Surrogate-model predictions

diamond cubic Si (space group Fd-3m), one Hf atom in place of a host Si atom with an extra Co atom between lattice sites as its nearest neighbour
functional: ML-predicted HSE06
binding energy associated with Hf_Si(0) + Co_i(+1) → Hf_Si–Co_i(+1): 0.24 eV

rutile SnO2, nearest-neighbor pair of a S_O substitution and calcium replacing a tin atom
functional: surrogate HSE06
neutral complex dissociation energy: 2.82 eV

wurtzite AlN (space group P63mc), interstitial K next to interstitial vanadium (V, which isn't a vacancy)
functional: surrogate HSE06
association energy (energy released on pairing) for K_i^{•} + vanadium_i^{×} ⇌ (K_i-vanadium_i)^{•}: 0.53 eV

wurtzite GaN, interstitial Li atom and Y at a site normally held by Ga on neighbouring sites
functional: ML-HSE06
binding energy (positive if they attract) (Y_Ga(0) + Li_i(+1) → Y_Ga–Li_i(+1)): 0.11 eV

2H-MoS2 (space group P63/mmc), W at a Mo site paired with Y replacing a Mo atom
functional: estimated HSE06
binding energy associated with W_Mo(0) + Y_Mo(-2) → W_Mo–Y_Mo(-2): -0.03 eV

theta-Al2O3, substitutional Hf on the Al sublattice next to a Ta atom occupying an Al site
functional: estimated HSE06
binding energy (positive if they attract) (between neutral defects): 1.14 eV

HfZrO4 (space group Pc), In on Zr's site next to S on O's site, an ordered alloy
functional: ML-estimated HSE06
binding energy (positive if they attract) (between neutral defects): 1.49 eV

monoclinic ZrO2, S-on-O substitution adjacent to F substituting for O
functional: ML-HSE06
binding energy of the complex formed via F_O(+1) + S_O(+6) → F_O–S_O(+7): -0.7 eV

monoclinic HfO2, complex of carbon replacing a hafnium atom and fluorine on the oxygen site
functional: surrogate HSE06
complex binding energy with E_F at the host's own trapped hole's level: 0.16 eV

monoclinic Ga2O3, Li replacing a Ga atom next to Re on the Ga site
functional: ML-HSE06
Fermi-level-dependent binding energy at the host's own trapped hole's level: -0.26 eV

orthorhombic Si2N2O, extra, interstitial Co atom beside a vacancy on the O site
functional: ML-predicted HSE06
binding energy (attraction positive) for v_O(0) + Co_i(+1) → v_O–Co_i(+1): 0.8 eV

4H-SiC, nearest-neighbor pair of a H interstitial and Li in place of one C atom
functional: ML-HSE06
charge-neutral pair binding energy: 3.43 eV

cubic BAs (space group F-43m), O on As's site next to Zr on B's site
functional: surrogate HSE06
complex binding energy for total charge 0: 2.27 eV

β-Si3N4 (space group P63/m), C_Si-Cd_Si complex
functional: estimated HSE06
binding energy (positive if they attract) (between neutral defects): 1.47 eV

zinc-blende InP (space group F-43m), As atom occupying an In site paired with Ca at an In site
functional: ML-estimated HSE06
association energy for As_In(+1) + Ca_In(-1) → As_In–Ca_In(0): 0.48 eV

germanium, nearest-neighbour configuration of one Pt atom in place of a host Ge atom and S occupying one Ge site
functional: ML-estimated HSE06
fixed-charge binding energy for Pt_Ge(-1) + S_Ge(0) → Pt_Ge–S_Ge(-1): 1.25 eV